# Output of a DFT surrogate for possibly hypothetical materials (not first-principles results)

P63/m PrBr3(10-10) on P21/c Mg3P2O8(011)
functional: ML-r²SCAN+rVV10
remark: this method failed a lab check
work of separation: 0.39 J/m²

Li4Al3MoO8 (P63/mmc)
functional: ML-DFT (r2SCAN)
ΔEf: -2.73 eV atom⁻¹

cadmium telluride/cadmium selenide heterojunction on a (110) CdTe substrate
functional: ML-HSE06 with spin–orbit coupling
remark: this method failed a lab check
valence-band offset (CdTe minus CdSe): 0.46 eV

La2PdPt3Ti4 (P-4m2)
functional: ML-DFT (r2SCAN)
Drude plasma energy ħΩ_p: 2.64 eV

CaMg2As2 (P-3m1, #164)
functional: ML-DFT (r2SCAN)
remark: without LO-TO splitting
maximum zone-center phonon frequency (no LO-TO splitting): 283 cm⁻¹

amorphous Y30La30Hf29Zr11 oxynitride with 19% N
functional: ML-r²SCAN+rVV10
remark: a learned potential made the glass
formation energy: -3.34 eV atom⁻¹

melt-quenched amorphous Hf0.83Mg0.17O0.152N1.118
functional: ML-DFT (r2SCAN)
remark: a learned potential made the glass
zero-frequency dielectric constant: 24.3

RaNiF4 (P2_1, #4)
functional: ML-hybrid DFT (HSE06)
estimated VBM–CBM gap: 6.08 eV

(10-14)-oriented KSmS2 surface (R-3m, #166), from the bulk band edges
functional: ML-hybrid DFT (HSE06)
remark: 4f levels left out
VBM depth below vacuum: 5.46 eV

(100)-oriented ZrTa3S4 surface (I4/mmm, #139)
functional: ML-RPBE
ΔE_N (RPBE): -0.79 eV

Cd8Zn3TcTe12 (P1, #1)
functional: ML-r²SCAN+rVV10
electron effective mass m*: 0.70 m_0

melt-quenched amorphous 66.7SnO2–22.2ZnO–11.1Ga2O3 (mol%)
functional: ML-r²SCAN+rVV10
remark: a learned potential made the glass
mass density: 6.25 g/cc

(110)-oriented MnRhPtAl surface (I-4m2, #119)
functional: ML-RPBE
ΔE_Cl (RPBE): -1.06 eV

Ge0.9375Sn0.0625/Si0.96875Sn0.03125 on Al0.75Ga0.25As(001)
functional: ML-HSE06 with spin–orbit coupling
remark: this method failed a lab check
valence-band offset (Ge0.9375Sn0.0625 minus Si0.96875Sn0.03125): 0.71 eV

amorphous Si78Mg22 oxynitride with 28% N
functional: ML-DFT (r2SCAN)
remark: a learned potential made the glass
zero-frequency dielectric constant: 6.59

Cu (Fm-3m), dilute Mn solute
functional: ML-DFT (r2SCAN)
ΔH_sol (elemental solute reference): 0.16 eV

NaSn2F5 (P4_2/nbc, #133)
functional: ML-DD-r²SCANH with spin-orbit coupling
estimated VBM–CBM gap: 5.92 eV

CaGe2S5 (Cmce, #64)
functional: ML-DFT (r2SCAN)
electron effective mass m*: 0.74 m_0

C18H10O4 (P-1), (001) surface, from the bulk band edges
functional: ML-DFT (r2SCAN)
VBM depth below vacuum: 5.45 eV

amorphous SiO2/HfO2 with an oxide layer of Nb, at 10.9×10¹⁴ cations/cm²
functional: ML-DFT (r2SCAN)
remark: a learned potential made the glass; this method failed a lab check; the HfO2 is largely crystalline
threshold voltage shift: -0.238 V

Li3AsO4 (Ccce)
functional: ML-DFT (r2SCAN)
electronic dielectric constant: 2.68

Ag(001) on SrSnO3(001) (orthorhombic perovskite structure)
functional: ML-r²SCAN+rVV10
remark: this method failed a lab check
work of separation: 1.08 J/m²

Fr2HgTe (P4/mmm, #123)
functional: ML-DFT (r2SCAN)
estimated VBM–CBM gap: 1.52 eV

film of iron tetraboride on 4H-SiC(000-1)
functional: ML-DFT (r2SCAN)
interfacial energy per unit area (γ_int): 1.89 J/m²